Task: estimate the ML-r2SCAN+rVV10 result for bilayer NbRhSe4 (remark: this method failed a lab check).
Answer: reversible work of separation per unit interface area 0.354 J m⁻²

Task: estimate the ML-r2SCAN+rVV10 result for bilayer V2Te3 (remark: this method failed a lab check).
Answer: reversible work of separation per unit interface area 0.343 J m⁻²